Compound & Symmetry & Case & Functional & Remark & Result \\
\hline
strontium nickel tungstate & Fm$\bar{3}$m, No. 225 & (111) face & ML-r2SCAN+U & - & surface energy 1.27 J/m² \\
GdTaO$_{4}$ (001)/InOF (011) interface & - & - & ML-r2SCAN+rVV10 & this method failed a lab check & work of separation 1.51 J/m² \\
a-Si$_{23}$Ge$_{10}$Te$_{31}$Se$_{36}$ & - & - & ML-r2SCAN+rVV10 & a learned potential made the glass & Young's modulus 15.1 GPa \\
FrK$_{2}$NbSe$_{4}$ & I$\bar{4}$2m, No. 121 & - & ML-r2SCAN+rVV10 & - & electron effective mass 1.15 electron masses \\
Y$_{3}$Zr$_{3}$NiO$_{2}$ & P$\bar{6}$2m, No. 189 & - & ML-DFT (PBEsol) & - & bulk modulus 112 GPa \\
OsSi$_{4}$As$_{4}$ & P1, No. 1 & osmium interstitial & ML-hybrid DFT (HSE06) & further charges may be stable & transition level above valence band (+1/0) 0.79 eV \\
La5Si3 on GaN(10-10) & - & - & ML-r2SCAN with HSE06 band edges & this method failed a lab check & electron barrier 0.86 eV \\
Mo$_{2}$SiO$_{7}$ & P2, No. 3 & (110) face & ML-DFT (r2SCAN) & - & work function 5.71 eV \\